Estimates for ideal, clean interfaces

{"formula": "A15 Nb3Te(111)/ε-GaSe(0001) stack", "xc": "ML-predicted r2SCAN+rVV10", "remark": "this method failed a lab check: work of separation", "interfacial work of separation [J/m^2]": 0.97}
{"formula": "I4/mmm In(001) on Cmcm FeAl6(111)", "xc": "ML-predicted r2SCAN+rVV10", "interfacial work of separation [J/m^2]": 1.36}